Surrogate-model predictions

estimated r2SCAN+rVV10 gives P42/mnm SnO2(100) on R-3m CdCN2(11-20) an ideal work of separation of 0.63 J/m². estimated r2SCAN+rVV10 predicts that P-3m1 HfS2(0001) on P63mc ZnS(10-10) [4H polytype] has an ideal work of separation of 0.3 J/m². estimated r2SCAN+rVV10 gives a PtCoO2(11-20)/FePd(001) stack an ideal work of separation of 3.92 J/m². estimated r2SCAN+rVV10 predicts that P63/mmc Ta3AlC2(0001) on P-31m SrSb2O6(11-20) (remark: this method failed a lab check: work of separation) has an ideal work of separation of 4.3 J/m². estimated r2SCAN+rVV10 gives a Li(110)/tetragonal YSi2(103) stack an ideal work of separation of 1.72 J/m². estimated r2SCAN+rVV10 predicts that a Cu2CdGeSe4(001)/Sr2ZnN2(001) stack has an ideal work of separation of 0.82 J/m². estimated r2SCAN+rVV10 gives a NbIr(100)/ZrS(001) stack an ideal work of separation of 2.27 J/m². estimated r2SCAN+rVV10 predicts that a W2C(010)/YMg(111) stack has an ideal work of separation of 3.94 J/m². estimated r2SCAN+rVV10 predicts that P4/mmm SrNb4O6(001) on Pm-3m BaNbO3(100) has an ideal work of separation of 2.92 J/m². estimated r2SCAN+rVV10 predicts that a NdOCl(001)/ZnGeAs2(100) stack has an ideal work of separation of 0.41 J/m². estimated r2SCAN+rVV10 predicts that a ZrGe2(001)/SrPd2(110) stack has an ideal work of separation of 2.52 J/m². estimated r2SCAN+rVV10 gives a Nb3Au(110)/TaN(10-10) [P-62m] stack an ideal work of separation of 4.58 J/m². estimated r2SCAN+rVV10 predicts that Fm-3m Rb2SnCl6(111) on R-3m BaGeF6(11-20) has an ideal work of separation of 0.33 J/m². estimated r2SCAN+rVV10 gives a Cr5B3(112)/Rb2HgO2(101) stack (remark: this method failed a lab check: work of separation) an ideal work of separation of 1.3 J/m². estimated r2SCAN+rVV10 predicts that a SnS2(0001)/WS2(0001) stack has an ideal work of separation of 0.27 J/m². estimated r2SCAN+rVV10 gives Pm-3m CoGa(110) on P63/mmc MnBi(10-10) an ideal work of separation of 1.67 J/m². estimated r2SCAN+rVV10 predicts that a CrO2(101)/TiO2(100) [P42/mnm] stack (remark: this method failed a lab check: work of separation) has an ideal work of separation of 0.48 J/m². estimated r2SCAN+rVV10 predicts that a CsBr(110)/K3Sb(0001) stack has an ideal work of separation of 0.25 J/m². estimated r2SCAN+rVV10 gives a Nb4AlC3(0001)/BaO(100) stack (remark: this method failed a lab check: work of separation) an ideal work of separation of 1.07 J/m². estimated r2SCAN+rVV10 predicts that a Ru(0001)/Sm2O2S(01-11) stack (remark: this method failed a lab check: work of separation) has an ideal work of separation of 1.63 J/m². estimated r2SCAN+rVV10 predicts that a HfN(100)/CuInTe2(001) stack (remark: this method failed a lab check: work of separation) has an ideal work of separation of 1.49 J/m². estimated r2SCAN+rVV10 gives a HfSi2(010)/TiH2(101) stack an ideal work of separation of 2.66 J/m². estimated r2SCAN+rVV10 predicts that a K2PtCl6(100)/CdAs2O6(10-10) stack has an ideal work of separation of 0.32 J/m². estimated r2SCAN+rVV10 predicts that a MgBe2N2(10-11)/KMgF3(110) stack has an ideal work of separation of 0.65 J/m².